Estimated by a model fitted to DFT

When the (Mn_i–Li_Ga) defect complex in GaSb is calculated with ML-predicted DFT-HSE06, the binding energy (positive if they attract) (between neutral defects) is 1.87 eV. When the (Zn_Hf–La_Hf) defect complex in ordered Hf0.5Zr0.5O2 (No. 7) (an ordered alloy) is calculated with ML-estimated DFT-HSE06, the binding energy (positive if they attract) (Fermi level at the host's own trapped hole's level) is 0.81 eV.